Neither calculated nor measured, every value below is a machine-learned model's estimate of what the named method would find. Some random noise has been added.

When a substitutional selenium atom at the Tl/SiGe(110) interface (remark: an idealized interface) is treated with ML-predicted r2SCAN, the best-site segregation energy is -2.79 eV.
Going by ML-predicted r2SCAN, the minimum segregation energy (interface minus semiconductor interior, at the most favourable site) for a substitutional tin atom at the buried interface of V<sub>2</sub>B<sub>3</sub>-covered Si(001) (remark: an idealized interface) should be about -1.07 eV.
For reference, the ML-predicted r2SCAN minimum segregation energy (interface minus semiconductor interior, at the most favourable site) for one bismuth atom in place of a host Si atom at the Si(111) face beneath a layer of ErBi (remark: an idealized interface) is about -1.5 eV.
We report the ML-predicted r2SCAN segregation energy per atom (most stable interface position minus a position inside the semiconductor) for interstitial platinum at the interface of Ti<sub>5</sub>Si<sub>3</sub> on Ge(110) (remark: an idealized interface) as -2.31 eV.
Within ML-predicted r2SCAN, the energy of segregation (dopant at the optimal interface site minus dopant in the semiconductor) for selenium substituting for Si at the interface of Si(111) with an overlayer of Au (remark: an idealized interface) comes to -1.61 eV.
The interfacial segregation energy (energy at the preferred interface site, taking the semiconductor interior as zero) for tungsten at an interstitial site at an interface site in the SrGe/Si(110) stack (remark: an idealized interface), according to ML-predicted r2SCAN, is -1.65 eV.
In ML-predicted r2SCAN, the segregation energy (best interface site versus semiconductor bulk, negative values favour pile-up) associated with a substitutional beryllium atom at the buried interface of PtSn<sub>2</sub> (relaxed from COD 1539835)-covered Si(001) (remark: an idealized interface) is -2.17 eV.
We report the ML-predicted r2SCAN energy of segregation (dopant at the optimal interface site minus dopant in the semiconductor) for a single silver interstitial at the junction of RhSi and SiGe(110) (remark: an idealized interface) as -2.1 eV.
The ML-predicted r2SCAN functional places the energy of segregation (dopant at the optimal interface site minus dopant in the semiconductor) for an extra scandium atom between lattice sites sitting between the HfB<sub>2</sub> film and the Si(001) surface (remark: an idealized interface) at -0.3 eV.
The bulk-to-interface transfer energy (dopant energy at the best interface site minus that in the semiconductor) obtained with ML-predicted r2SCAN for the ScPt<sub>3</sub> (relaxed from COD 1523300)/Si(111) interface with one silver atom in an interstitial position (remark: an idealized interface) is -2.2 eV.
The ML-predicted r2SCAN result for the bulk-to-interface transfer energy (dopant energy at the best interface site minus that in the semiconductor) of substitutional indium on the Ge site sitting between the PtPb<sub>4</sub> film and the Ge(111) surface (remark: an idealized interface) is -0.7 eV.
The ML-predicted r2SCAN interfacial segregation energy (energy at the preferred interface site, taking the semiconductor interior as zero) for an extra ruthenium atom between lattice sites in the interfacial region of Mo<sub>3</sub>Ge (A15)/Si(111) (remark: an idealized interface) is about -2.72 eV.
Here the dopant segregation energy (positive if the dopant prefers the semiconductor interior to every interface site) for the molybdenum interstitial located at the Si(111)/Ta<sub>2</sub>Co boundary (remark: an idealized interface) is given by ML-predicted r2SCAN as about -2.5 eV.
Our ML-predicted r2SCAN estimate of the interface segregation energy (referenced to the dopant inside the semiconductor, negative if the best interface site attracts it) for interstitial ruthenium at the plane of contact between Nb<sub>3</sub>Ge (A15) and Si(001) (remark: an idealized interface) is -2.93 eV.
For a system consisting of a single ruthenium interstitial sitting between the NiSb (NiAs type) film and the Si(001) surface (remark: an idealized interface), the ML-predicted r2SCAN interface segregation energy is -2.77 eV.
This section concerns the Mg_Si substitutional defect located at the SiGe(001)/Os (hcp) boundary (remark: an idealized interface), whose interface segregation energy (lowest-energy interface site minus semiconductor bulk site) in ML-predicted r2SCAN is -2.2 eV.
